# Machine-learning estimates for materials that may not exist

When Fe71B23Ta6 metallic glass is calculated with ML-r²SCAN (remark: a learned potential made the glass; the modulus is about 15% above a fully relaxed glass's), the E is 184 GPa.
When amorphous As31Te69 is calculated with ML-r2SCAN+rVV10 (remark: a learned potential made the glass), the E is 19.0 GPa.